Estimates for ideal, clean interfaces

Calculations on the α-W (111)/zinc-blende BeTe (100) interface with ML-estimated r2SCAN+rVV10 (remark: this method failed a lab check: work of separation) yield a separation work of 2.77 J/m².
Calculations on P213 RhSi(110) on Pnma SrHfO3(001) with ML-estimated r2SCAN+rVV10 (remark: this method failed a lab check: work of separation) yield a separation work of 1.58 J/m².
Calculations on the cubic K2Pt (110)/cubic BaSnO3 (110) interface with ML-estimated r2SCAN+rVV10 yield a separation work of 1.31 J/m².
With ML-estimated r2SCAN+rVV10, we obtain for the CsCl-type HoHg (110)/tetragonal Ba2PbO4 (110) interface (remark: this method failed a lab check: work of separation) a separation work of 2.75 J/m².
With ML-estimated r2SCAN+rVV10, we obtain for the rhombohedral LiPb (10-11)/tetragonal Ni2B (211) interface a separation work of 2.21 J/m².
Calculations on the hexagonal TaB2 (10-12)/orthorhombic TiSi (001) interface with ML-estimated r2SCAN+rVV10 yield a separation work of 4.43 J/m².
Calculations on Pnnm NiSb2(010) on P3121 GeO2(10-10) with ML-estimated r2SCAN+rVV10 (remark: this method failed a lab check: work of separation) yield a separation work of 1.37 J/m².
Calculations on the orthorhombic RbO (001)/cubic KMgF3 (100) interface with ML-estimated r2SCAN+rVV10 yield a separation work of 0.26 J/m².
With ML-estimated r2SCAN+rVV10, we obtain for Im-3m Mo(100) on Ia-3 AgSbF6(100) (remark: this method failed a lab check: work of separation) a separation work of 2.76 J/m².
Calculations on the hexagonal Ru (10-11)/orthorhombic TiSi (210) interface with ML-estimated r2SCAN+rVV10 yield a separation work of 4.94 J/m².
With ML-estimated r2SCAN+rVV10, we obtain for Ca(001) on ZrO2(−111) (baddeleyite structure) (remark: this method failed a lab check: a work of adhesion's change between two substrates) an ideal work of separation (W_sep) of 1.31 J/m².
With ML-estimated r2SCAN+rVV10, we obtain for Pnma SrCaSn(100) on R-3c AlF3(01-12) a separation work of 0.67 J/m².
Calculations on the tetragonal Nb5Si3 (101)/tetragonal MoO2 (101) interface with ML-estimated r2SCAN+rVV10 yield a separation work of 3.51 J/m².
With ML-estimated r2SCAN+rVV10, we obtain for R-3m Ca2AsI(0001) on F-43m InP(111)B a separation work of 0.27 J/m².
With ML-estimated r2SCAN+rVV10, we obtain for the tetragonal Mo3B2 (201)/hexagonal WN (10-10) interface a separation work of 2.57 J/m².
With ML-estimated r2SCAN+rVV10, we obtain for the cubic SrPd2 (100)/WC-type ZrTe (10-10) interface a separation work of 1.53 J/m².
Calculations on P63/mmc C(0001) on P63/m Si3N4(0001) with ML-estimated r2SCAN+rVV10 (remark: this method failed a lab check: work of separation) yield a separation work of 0.35 J/m².
With ML-estimated r2SCAN+rVV10, we obtain for R-3c Ga2O3(0001) on Fm-3m Ar(111) a separation work of 0.19 J/m².
With ML-estimated r2SCAN+rVV10, we obtain for P-1 Mg2V2O7(001) on P-3m1 SrMg2Bi2(0001) a separation work of 0.84 J/m².
Calculations on the orthorhombic CaNb2O4 (010)/trigonal GeO2 (10-10) interface with ML-estimated r2SCAN+rVV10 yield a separation work of 2.2 J/m².
With ML-estimated r2SCAN+rVV10, we obtain for the orthorhombic PtGeSe (010)/tetragonal Ba3In2O6 (001) interface a separation work of 0.45 J/m².
With ML-estimated r2SCAN+rVV10, we obtain for C2/m Ni3Sn4(100) on Fd-3m Si(100) (remark: this method failed a lab check: work of separation) a separation work of 3.11 J/m².
Calculations on the orthorhombic Ti3B4 (001)/L12 VIr3 (110) interface with ML-estimated r2SCAN+rVV10 yield a separation work of 4.97 J/m².
With ML-estimated r2SCAN+rVV10, we obtain for the orthorhombic Ni2Ge (001)/TiO2 (110) (P4_2/mnm) interface (remark: this method failed a lab check: work of separation) a separation work of 1.18 J/m².
With ML-estimated r2SCAN+rVV10, we obtain for the orthorhombic Ta5B6 (010)/enargite-type Cu3PSe4 (110) interface (remark: this method failed a lab check: work of separation) a separation work of 2.31 J/m².
With ML-estimated r2SCAN+rVV10, we obtain for the cubic RuAl (110)/tetragonal Ta2Si (112) interface a separation work of 4.33 J/m².
Calculations on Sn (100) on Ti-terminated Ti2SnC (0001) (211 MAX type) with ML-estimated r2SCAN+rVV10 (remark: this method has passed no lab check, and failed one on pairs that react) yield an ideal work of separation (W_sep) of 3.44 J/m².
With ML-estimated r2SCAN+rVV10, we obtain for Pnma CaZrO3(001) on I-42d ZnSnP2(110) a separation work of 1.19 J/m².
With ML-estimated r2SCAN+rVV10, we obtain for the hexagonal LiPd (10-10)/tetragonal GeO2 (110) interface (remark: this method failed a lab check: work of separation) a separation work of 1.7 J/m².
With ML-estimated r2SCAN+rVV10, we obtain for the cubic NdB6 (111)/rock-salt MgO (100) interface (remark: this method failed a lab check: work of separation) a separation work of 0.66 J/m².
Calculations on the hexagonal Ho (10-11)/cubic ZrC (100) interface with ML-estimated r2SCAN+rVV10 yield a separation work of 2.63 J/m².
With ML-estimated r2SCAN+rVV10, we obtain for the tetragonal ZrO2 (100)/orthorhombic Sr3GeO (001) interface a separation work of 1.22 J/m².